| Crystal | Symmetry | Case | Method | Remark | Result |
|---|---|---|---|---|---|
| Au2AlGe | Fm-3m | (110)-oriented surface | ML-RPBE | - | energy of hydrogen adsorption with the revised Perdew–Burke–Ernzerhof (RPBE) functional 0.15 eV |
| glassy 31.7Al2O3–36.6SiO2–22.5MgO–9.2K2O (mol%) | - | - | ML-r2SCAN+rVV10 | a learned potential made the glass | mass density (ρ) 2.62 g/cc |
| Zr6Al2N | Fm-3m | (100)-oriented surface | ML-DFT (r2SCAN) | - | specific surface energy 1.70 J m⁻² |
| Ca12MgNi2O15 | Cm | - | ML-r2SCAN+U | - | compression modulus 125 GPa |
| Al0.625Ga0.375As0.6875P0.3125/AlxGa1−xAs (x = 0.5625) heterojunction, coherently strained to (001)-oriented GaAs | - | - | ML-HSE06+SOC | this method failed a lab check | CBO (Al0.5625Ga0.4375As − Al0.625Ga0.375As0.6875P0.3125) 0.19 eV |
| V2Bi3Pt3O13F5 | P-1 | (111)-oriented surface, from the bulk band edges | ML-DFT (r2SCAN) | - | ionisation energy 6.62 eV |
| 1L-WSi2N4 supported on Td-MoTe2 | - | - | ML-r2SCAN+rVV10 with HSE06 band edges | this method failed a lab check | electron injection barrier 1.68 eV |
| Th2Hf3 | Cmcm | - | ML-DFT (r2SCAN) | - | plasma frequency ωp 3.44 eV |
| YPd3/GaN (0001) interface | - | - | ML-DFT (r2SCAN) | - | energy per unit interface area 1.17 J m⁻² |
| W (tungsten) | P6/mmm | dilute Hf impurity | ML-DFT (r2SCAN) | - | impurity solution energy relative to its pure element 0.08 eV |
| FeRh3O6 | R3 | temperature: 300 | ML-DFT (r2SCAN) | - | κL (avg., isotopically pure, 300 K, r2SCAN-BTE) 30.0 W m-1 K-1 |
| Rh9Al2Sb | P4/mmm | - | ML-DFT (r2SCAN) | - | compression modulus 236 GPa |
| glassy Ge12Si4Se59Te25 | - | - | ML-r2SCAN+rVV10 | a learned potential made the glass | mass density (ρ) 4.55 g/cc |
| Na2Si2O5·10H2O | C2 | - | ML-r2SCAN and r2SCAN+rVV10 | - | static relative permittivity 5.00 |
| tetragonal AlInP2 (100) [zincblende (110)]/tetragonal BaTe3 (001) | - | - | ML-r2SCAN+rVV10 | this method failed a lab check | ideal work of separation (W_sep) 0.66 J m⁻² |
| glassy 86SiO2–14TiO2 (mol%) | - | - | ML-DFT (r2SCAN) | a learned potential made the glass | per-atom formation energy -2.94 eV per atom |
| EuY2TlO6 | Pnma | - | ML-DFT (r2SCAN) | - | me* 16.0 m₀ |
| Pd3Au4 | C2/m | - | ML-DFT (r2SCAN) | - | predicted Eg 0.00 eV |
| Cmcm VB(010) on P4/nmm WO3(001) | - | - | ML-r2SCAN+rVV10 with HSE06 band edges | this method failed a lab check | electron injection barrier -0.92 eV |
| glassy As45Se13S42 | - | - | ML-hybrid DFT (HSE06) | a learned potential made the glass | predicted band gap excluding tail states 2.44 eV |
| amorphous Ta45Ti30Y25 oxide | - | - | ML-DFT (r2SCAN) | a learned potential made the glass | per-atom formation energy -3.04 eV per atom |
| Cu with Sn in solid solution (800 K) | - | - | ML-DFT (r2SCAN) | - | grain boundary segregation free energy -0.60 eV |
| LaAs3Au2O12 | P-1 | - | ML-DFT (r2SCAN) | - | me* 6.1 m₀ |
| Y2NiZn2 | C2/m | - | ML-DFT (r2SCAN) | - | predicted Eg 0.00 eV |
| LaScxY1−xO3 (x = 0.5)/Sr0.5Pb0.5Zr0.5Ge0.5O3 heterojunction, coherently strained to (001)-oriented PbZr0.25Hf0.75O3 | - | - | an ML model of a dielectric-dependent hybrid+SOC | this method failed a lab check | VBO (LaSc0.5Y0.5O3 − Sr0.5Pb0.5Zr0.5Ge0.5O3) -0.62 eV |
| Mg2TeSe | P3m1 | - | ML-hybrid DFT (HSE06) | - | predicted Eg 2.70 eV |
| Ac2FePuO8 | P-1 | - | ML-hybrid DFT (HSE06) | - | predicted Eg 2.32 eV |
| glassy As24Sb11Al7Te58 | - | - | ML-r2SCAN+rVV10 | a learned potential made the glass | mass density (ρ) 5.40 g/cc |
| SrAu2GeSe4 | I222 | Li on Sr's site | ML-r2SCAN+rVV10 with HSE06 band edges | further charges may be stable | (0/-) defect level above the top of the valence band 0.02 eV |
| Mg2ZnC3N6 | Pm | - | ML-DFT (r2SCAN) | - | κL (avg., isotopically pure, 300 K, r2SCAN-BTE) 8.5 W m-1 K-1 |
| Ti2SiO6 | P222 | neutral Si vacancy, Si-rich | ML-DFT (r2SCAN) | - | E_form 12.42 eV |
| VPt2/AlGaN2 (000-1) interface | - | - | ML-r2SCAN with HSE06 band edges | this method failed a lab check | electron injection barrier 1.97 eV |